Estimated by a model fitted to DFT

{"compound": "HfO2", "space_group": "P21/c", "system": "Re migration by the vacancy mechanism, monoclinic, on Hf's site, paired with a vacancy of Hf, charge -1", "method": "estimated DFT (r2SCAN)", "migration barrier [eV]": 3.44}
{"compound": "c-BN", "system": "boron monovacancy neighboring an antimony-for-boron substitution", "method": "ML-predicted hybrid DFT (HSE06)", "binding energy (positive if they attract) (Sb_B(+2) + v_B(0) → Sb_B–v_B(+2)) [eV]": 1.83}
{"compound": "rutile SnO2", "system": "bromine hopping between interstitial positions, 1- charge state", "method": "estimated hybrid DFT (HSE06)", "migration barrier [eV]": 0.39}
{"compound": "cubic diamond (C)", "system": "interstitial manganese neighboring the vacancy", "method": "estimated hybrid DFT (HSE06)", "binding energy (positive if they attract) (v_C(-1) + Mn_i(+1) → v_C–Mn_i(0)) [eV]": 7.51}
{"compound": "monoclinic ZrO2", "system": "tungsten-for-zirconium substitution neighboring a hafnium-for-zirconium substitution", "method": "estimated hybrid DFT (HSE06)", "remark": "shallow levels aren't counted", "transition level above valence band (+1/0) [eV]": 3.51}
{"compound": "Ge", "system": "interstitial copper neighboring zinc on a lattice site", "method": "estimated hybrid DFT (HSE06)", "binding energy (positive if they attract) (Zn_Ge(-2) + Cu_i(+1) → Zn_Ge–Cu_i(-1)) [eV]": 0.77}
{"compound": "wurtzite AlN", "space_group": "P63mc", "system": "Sn on Al's site next to a vacancy of N", "method": "ML-predicted hybrid DFT (HSE06)", "binding energy (positive if they attract) (Sn_Al(+1) + v_N(0) → Sn_Al–v_N(+1)) [eV]": 1.78}
{"compound": "zircon-type HfSiO4", "system": "sodium-for-hafnium substitution neighboring an aluminum-for-hafnium substitution", "method": "ML-hybrid DFT (HSE06)", "remark": "shallow levels aren't counted", "transition level above valence band (0/-1) [eV]": 0.84}
{"compound": "sinoite (Si2N2O)", "system": "oxygen monovacancy neighboring a sulfur-for-oxygen substitution", "method": "ML-estimated hybrid DFT (HSE06)", "binding energy (positive if they attract) (S_O(0) + v_O(-2) → S_O–v_O(-2)) [eV]": 0.92}
{"compound": "low quartz (SiO2)", "system": "interstitial copper neighboring an antimony-for-silicon substitution", "method": "ML-predicted hybrid DFT (HSE06)", "remark": "shallow levels aren't counted", "transition level below conduction band (+1/0) [eV]": 4.55}
{"compound": "ZnSe", "space_group": "F-43m", "system": "Zr migration by the interstitial mechanism, zinc-blende, charge +1", "method": "surrogate hybrid DFT (HSE06)", "migration barrier [eV]": 1.5}
{"compound": "zincblende Si0.5Ge0.5", "system": "fluorine-for-germanium substitution neighboring a boron-for-silicon substitution, an ordered alloy", "method": "ML-predicted hybrid DFT (HSE06)", "binding energy (positive if they attract) (B_Si(-1) + F_Ge(+3) → B_Si–F_Ge(+2)) [eV]": 1.43}